Crystal	Space group	Method	Imaginary part of the interband dielectric function at 0.75 eV
SrSbSe2F	No. 129	ML-r2SCAN+rVV10	29